Surrogate-model predictions

- polar orthorhombic HfO2, Cr interstitial paired with a H_i interstitial: estimated HSE06 (remark: shallow levels aren't counted) (+3/+2) level measured from the valence band maximum 2.92 eV